Estimated by a model fitted to DFT

{"formula": "gallium nitride", "case": "Na_Ga-Na_Ga", "xc": "ML-predicted HSE", "binding energy (positive if they attract) (Na_Ga(-1) + Na_Ga(-1) → Na_Ga–Na_Ga(-2)) [eV]": 0.08}